Estimates from a network trained on simulations (not calculations).

| formula | theory | interfacial dipole [eV] |
|---|---|---|
| Au(111) deposited on RbLuS2(0001) | ML-r²SCAN+rVV10 | 3.54 |